Values estimated by a neural network for materials that may not exist.

- amorphous Mg0.7Ga0.3O1.15/SiGe3 interface: ML-r2SCAN with hybrid band edges (remark: a learned potential made the glass; this method failed a lab check) conduction band offset (CBO, Mg0.7Ga0.3O1.15 relative to SiGe3) 1.3 eV
- amorphous Al0.8Lu0.2O1.09N0.27/GaN interface: ML-r2SCAN with hybrid band edges (remark: a learned potential made the glass; this method failed a lab check) conduction band offset (CBO, Al0.8Lu0.2O1.09N0.27 relative to GaN) 1.9 eV